Estimated by a model fitted to DFT

{"compound": "Fm-3m NdS(100) on Pnma ZrPtGe(001)", "method": "ML-r2SCAN+rVV10", "work of separation [J/m²]": 1.9}
{"compound": "Pm-3m LaPb3(110) on P63/mcm Zr5Al3C(10-10)", "method": "ML-r2SCAN+rVV10", "work of separation [J/m²]": 1.9}
{"compound": "HgIn (01-12) (R-3m) deposited on sodium bifluoride (11-20) (R-3m)", "method": "ML-r2SCAN+rVV10", "remark": "this method failed a lab check: work of separation", "work of separation [J/m²]": 0.3}
{"compound": "platinum ditelluride (0001) (P-3m1) deposited on CoGa (110) (Pm-3m)", "method": "ML-r2SCAN+rVV10", "work of separation [J/m²]": 1.1}